Values estimated by a neural network for materials that may not exist (not first-principles results):

Cu13 Hg2 Sn3 in Pmmm; ML-r2SCAN; predicted band-gap energy 0.0 eV
NiSbTe in P21/c, (001) surface; ML-r2SCAN+rVV10; workfunction 4.7 eV